# Neural-network predictions for materials that may not exist (not calculations)

ML-HSE06 predicts that the point defect Pm_{Cd} in tetragonal AgCuCdSiTe4 (I-4) (remark: further charges may be stable; 4f levels left out) has a transition level above valence band (+1/0) of 1.09 eV.
ML-r2SCAN predicts that a neutral Si vacancy in CaSiO3 (C2/c) (Si-rich) has a formation energy of 11.86 eV.